Neural-network predictions for known or invented materials.

* SrBi<sub>6</sub>O<sub>20</sub>P<sub>4</sub> in P1: ML-DFT (r2SCAN) lattice vibrational free energy at 50 K 74.0 meV/atom
* B<sub>2</sub>SbAs in P-4m2: ML-r²SCAN+rVV10 lattice vibrational free energy at 50 K 73.9 meV/atom
* SnMg<sub>3</sub>BSe<sub>5</sub> in P2<sub>1</sub>: ML-r²SCAN+rVV10 lattice vibrational free energy at 50 K 36.4 meV/atom
* CrAlTa<sub>2</sub>B<sub>2</sub> in Pnma: ML-DFT (r2SCAN) lattice vibrational free energy at 50 K 63.5 meV/atom
* Ta3Pd20B6 in Pc: ML-DFT (r2SCAN) lattice vibrational free energy at 50 K 37.5 meV/atom
* rubidium lutetium double phosphate in P21/m: ML-DFT (r2SCAN) lattice vibrational free energy at 50 K 72.6 meV/atom
* GaPtF<sub>6</sub> in P-1: ML-DFT (r2SCAN) lattice vibrational free energy at 50 K 54.3 meV/atom
* CuSn<sub>3</sub> in Pm-3m: ML-DFT (r2SCAN) lattice vibrational free energy at 50 K 15.2 meV/atom
* ZnCa<sub>2</sub>As<sub>2</sub> in P2<sub>1</sub>/c: ML-DFT (r2SCAN) lattice vibrational free energy at 50 K 27.7 meV/atom
* Co<sub>5</sub>Mn<sub>6</sub>CaAs<sub>2</sub>O<sub>26</sub> in R-3: ML-r²SCAN+U lattice vibrational free energy at 50 K 80.6 meV/atom
* HgCu<sub>3</sub>Ca<sub>2</sub>Sr<sub>2</sub>O<sub>8</sub> in P4/mmm: ML-DFT (r2SCAN) lattice vibrational free energy at 50 K 51.0 meV/atom
* PtGa<sub>3</sub>Al<sub>4</sub>NbO<sub>15</sub> in I-4m2: ML-DFT (r2SCAN) lattice vibrational free energy at 50 K 81.3 meV/atom
* Ag<sub>3</sub>RbTe<sub>2</sub> in P2<sub>1</sub>/m: ML-DFT (r2SCAN) lattice vibrational free energy at 50 K 11.6 meV/atom
* BiIrTi in F-43m: ML-DFT (r2SCAN) lattice vibrational free energy at 50 K 28.1 meV/atom
* CoPS<sub>4</sub> in C222<sub>1</sub>: ML-r²SCAN+U lattice vibrational free energy at 50 K 49.6 meV/atom
* KF<sub>2</sub> in Pbca: ML-DFT (r2SCAN) lattice vibrational free energy at 50 K 34.6 meV/atom
* PdLuO<sub>3</sub> in Pnma: ML-r²SCAN+U lattice vibrational free energy at 50 K 59.1 meV/atom
* NpCs<sub>2</sub>F<sub>7</sub> in C2/c: ML-DFT (r2SCAN) lattice vibrational free energy at 50 K 38.4 meV/atom
* Cs6Mg3CdIn2Cl16 in P-1: ML-DFT (r2SCAN) lattice vibrational free energy at 50 K 20.7 meV/atom
* LiSiBO<sub>4</sub> in I-4: ML-DFT (r2SCAN) lattice vibrational free energy at 50 K 108.9 meV/atom
* V<sub>7</sub>CdF<sub>16</sub> in Immm: ML-r²SCAN+U lattice vibrational free energy at 50 K 50.8 meV/atom
* Cu<sub>2</sub>LuGdO<sub>2</sub>Te<sub>2</sub> in P4mm: ML-DFT (r2SCAN) lattice vibrational free energy at 50 K 32.9 meV/atom
* CrTi2SiO4 in Cm, No. 8: ML-r²SCAN+U lattice vibrational free energy at 50 K 67.1 meV/atom
* Ge<sub>6</sub>O in P-31m: ML-DFT (r2SCAN) lattice vibrational free energy at 50 K 39.4 meV/atom
* CuYPbSe<sub>2</sub>S in Cmcm: ML-DFT (r2SCAN) lattice vibrational free energy at 50 K 22.9 meV/atom
* NbLuO<sub>4</sub> in C2/m: ML-DFT (r2SCAN) lattice vibrational free energy at 50 K 65.6 meV/atom
* MnAl3In3Bi2 in Amm2: ML-r²SCAN+rVV10 lattice vibrational free energy at 50 K 22.9 meV/atom
* CaIn3Nb7 in R-3c: ML-DFT (r2SCAN) lattice vibrational free energy at 50 K 26.4 meV/atom
* Ti3In in Fm-3m: ML-DFT (r2SCAN) lattice vibrational free energy at 50 K 31.4 meV/atom
* In<sub>2</sub>NiLaTe<sub>4</sub> in P2/m: ML-r²SCAN+rVV10 lattice vibrational free energy at 50 K 14.8 meV/atom
* Ge<sub>3</sub>Bi<sub>3</sub>Se<sub>2</sub>S in P2<sub>1</sub>: ML-r²SCAN+rVV10 lattice vibrational free energy at 50 K 20.5 meV/atom
* Cd<sub>5</sub>Cu<sub>2</sub>Cs<sub>4</sub>S<sub>8</sub> in Pban: ML-r²SCAN+rVV10 lattice vibrational free energy at 50 K 24.6 meV/atom